# Approximate values from a learned model

CdCa₅Te₆ (#12) by ML-r²SCAN+rVV10 (remark: without LO-TO splitting) -> highest Γ-point phonon frequency 206 1/cm
KCuS (#62), Hᵢ by ML-r²SCAN+rVV10 with HSE06 band edges (remark: further charges may be stable) -> (+1/0) defect level above the top of the valence band 1.02 eV
cadmium fluoride (110)–strontium(111) interface by ML-r²SCAN+rVV10 with HSE06 band edges -> Φ_Bn -0.18 eV
Ra₂La₃Y₃O (#107) by ML-PBEsol -> rigidity modulus 15.3 GPa
NaI (#225) by ML-r²SCAN -> r2SCAN-BTE orientationally averaged lattice thermal conductivity at 300 K in the isotopically pure limit 1.80 W m-1 K-1
a-B₂O₃-Nb₂O₅-SiO₂ (molar ratio 45:38.5:16.5) by ML-r²SCAN+rVV10 (remark: a learned potential made the glass) -> tensile modulus 50.6 GPa
CoSi on InAlAs2(001) by ML-r²SCAN -> γ_int 1.81 J m⁻²
a-SiO₂-Na₂O-WO₃-ZrO₂ (molar ratio 46.2:18.3:27.2:8.3) by ML-r²SCAN+rVV10 (remark: a learned potential made the glass) -> mass density ρ_m 3.75 g/cm³